Estimates from a network trained on simulations (not calculations).

Na$_5$WSbS$_8$ in P-4 / ML-r2SCAN+rVV10 / electron DOS mass m$_{de}$: 2.4 m₀